Crystal, Space group, Theory, Bandwidth of hyperbolic dispersion [eV]
YAgAl, P-6m2, ML-r2SCAN meta-GGA, 0.000